{"compound": "Cu2CaO4", "space_group": "I41/amd", "method": "ML-r²SCAN shifted to the HSE06 gap", "real part of the complex refractive index at 589 nm": 2.35}
{"compound": "C24F18I4S2O8", "space_group": "No. 2", "method": "ML-r²SCAN+rVV10 shifted to the HSE06 gap", "real part of the complex refractive index at 589 nm": 2.00}
{"compound": "Sb2W3O13", "space_group": "No. 6", "method": "ML-r²SCAN+U+rVV10 shifted to the HSE06 gap", "real part of the complex refractive index at 589 nm": 2.28}
{"compound": "Ta6H8AgScF4Sb4", "space_group": "No. 2", "method": "ML-r²SCAN+rVV10 shifted to the HSE06 gap", "real part of the complex refractive index at 589 nm": 4.14}
{"compound": "BaSc2NiO5", "space_group": "Immm", "method": "ML-r²SCAN+U shifted to the HSE06 gap", "real part of the complex refractive index at 589 nm": 2.10}
{"compound": "Cs2TeSb2", "space_group": "No. 62", "method": "ML-r²SCAN+rVV10 shifted to the HSE06 gap", "real part of the complex refractive index at 589 nm": 3.37}
{"compound": "Li2GeSrO4", "space_group": "P21", "method": "ML-r²SCAN shifted to the HSE06 gap", "real part of the complex refractive index at 589 nm": 1.73}
{"compound": "CaY2RuO6", "space_group": "No. 5", "method": "ML-r²SCAN shifted to the HSE06 gap", "real part of the complex refractive index at 589 nm": 2.25}
{"compound": "Ba2CaIn2P4", "space_group": "No. 12", "method": "ML-r²SCAN+rVV10 shifted to the HSE06 gap", "real part of the complex refractive index at 589 nm": 3.53}
{"compound": "Pb8Au6OF32", "space_group": "No. 148", "method": "ML-r²SCAN shifted to the HSE06 gap+SOC", "real part of the complex refractive index at 589 nm": 1.94}
{"compound": "Cr3W(VO4)6", "space_group": "No. 1", "method": "ML-r²SCAN+U shifted to the HSE06 gap", "real part of the complex refractive index at 589 nm": 2.60}
{"compound": "TiFe2CoP2O10", "space_group": "No. 2", "method": "ML-r²SCAN+U shifted to the HSE06 gap", "real part of the complex refractive index at 589 nm": 1.95}
{"compound": "C19H17SO3", "space_group": "No. 2", "method": "ML-r²SCAN+rVV10 shifted to the HSE06 gap", "real part of the complex refractive index at 589 nm": 2.00}
{"compound": "K3RbCe3InCo8Br32", "space_group": "No. 2", "method": "ML-r²SCAN+U+rVV10 shifted to the HSE06 gap", "real part of the complex refractive index at 589 nm": 1.93}
{"compound": "Ra3Si3O8(OH)2", "space_group": "No. 2", "method": "ML-r²SCAN shifted to the HSE06 gap", "real part of the complex refractive index at 589 nm": 1.68}
{"compound": "Rb2ReBr2Cl4", "space_group": "I4/mmm", "method": "ML-r²SCAN+U+rVV10 shifted to the HSE06 gap", "real part of the complex refractive index at 589 nm": 1.97}
{"compound": "Ge26H36N2O10Mg", "space_group": "No. 5", "method": "ML-r²SCAN+rVV10 shifted to the HSE06 gap", "real part of the complex refractive index at 589 nm": 2.12}
{"compound": "TlMg2PuO6", "space_group": "No. 14", "method": "ML-r²SCAN shifted to the HSE06 gap", "real part of the complex refractive index at 589 nm": 2.33}
{"compound": "C15H13ClAu2O", "space_group": "No. 52", "method": "ML-r²SCAN+rVV10 shifted to the HSE06 gap", "real part of the complex refractive index at 589 nm": 2.00}
{"compound": "GaTiNbS6", "space_group": "No. 102", "method": "ML-r²SCAN shifted to the HSE06 gap", "real part of the complex refractive index at 589 nm": 3.76}
{"compound": "K2UMnO6", "space_group": "No. 139", "method": "ML-r²SCAN+U shifted to the HSE06 gap", "real part of the complex refractive index at 589 nm": 2.53}
{"compound": "RbSn2RhF8", "space_group": "P-1", "method": "ML-r²SCAN+U shifted to the HSE06 gap", "real part of the complex refractive index at 589 nm": 1.79}
{"compound": "Zn2RuI8", "space_group": "No. 12", "method": "ML-r²SCAN+U+rVV10 shifted to the HSE06 gap", "real part of the complex refractive index at 589 nm": 2.65}
{"compound": "ZnIn2F4", "space_group": "No. 139", "method": "ML-r²SCAN shifted to the HSE06 gap", "real part of the complex refractive index at 589 nm": 2.19}